Au2 F7 Ge1 [C2/c] was studied in ML-r²SCAN and HSE06, where its ion-clamped dielectric constant equals 4.16.

Cs2 O1 [Fm-3m] was studied in ML-r²SCAN+rVV10, where its m_h equals 2.47 m_e.